monoclinic PtAgSe4 (space group C2/m) was studied in ML-r²SCAN+rVV10, where its incompressibility equals 54 GPa.
Within ML-r²SCAN+U+rVV10, monoclinic Ti4Te3WO20 (space group P21) is found to have an incompressibility of 107 GPa.